Estimates, from a fitted model

Columns: ML-estimated band gap [eV]; ML-estimated thermal conductivity λ [W/m·K]; ML-estimated bulk modulus [gigapascals]; ML-estimated linear thermal expansion coefficient [ppm/°C]; ML-estimated static dielectric constant
Zn0.88Co0.12O = 3.23 10.5 144 5.5 9
KP2GaSe6 = 2.43 0.91 20.7 20 11
Cs1.6Rb0.4NaFeCl6 = 2.23 0.96 20.3 29 7.2
Ag4Sn7Se16 = 0.77 0.83 51 14 18
Ga4Bi6Co6S9O12 = 1.54 1.82 67 10 23
LiZnCoO3 = 2.06 4.21 154 13 12
CaNd2Sn3O10 = 4.35 2.39 176 9 17
Cs2Te0.91O0.09 = 2.81 0.61 11.1 35 7.6
Tl4InTe3 = 0.45 0.418 24.0 20 42
LiSr0.4Ba0.6As = 1.45 1.83 39.0 17 19
In32Ir6O21 (space group P31m) = 1.02 2.86 106 12 21
Ca2PO4 = 6.59 3.78 93 12 9
Cr0.1Al0.9Sb = 1.06 6.7 56 6.1 15
In2S0.5Se2.5 = 1.65 1.16 33.6 12 14
K3Ga3Si6B2O21 = 6.37 2.55 70 11 6.4
Sr3Gd(BO3)3 = 6.03 1.93 95 11 11
NaCdH15S3N4 = 4.03 1.58 15.7 24 6.0
BaTm2PtO5 = 2.85 2.13 155 10 21
Ba0.25Mg0.75SnS3 = 1.94 0.90 48.6 12 15
Ag5AsS4Br2 = 1.92 0.202 34.2 19 11
Ir6Na32S21 (space group P31m) = 1.53 1.70 34.3 25 9
Cs3CeSbS6 = 2.34 0.58 21.7 21 11
EuScTiTlS5 = 1.06 0.81 51 14 35
ZrPtCl6 = 2.39 1.60 12.5 26 6.1
BiC3O3Cl0.7N0.3F11 = 3.95 0.85 14.5 26 6.0
TmP2BiO8 = 4.38 2.06 92 8 17
CuAuS4 = 0.94 2.82 48.1 13 13
CuGa0.31Al0.69O2 = 3.03 5.4 190 7.4 9
Ga2Te2F7 = 3.59 1.58 34.3 20 11
CdGa0.1In1.9S4 = 2.37 2.66 76 9 12
KBr0.25H0.75 = 4.77 2.52 14.8 36 6.7
KEuMnIn2S7 = 1.62 1.08 36.0 13 13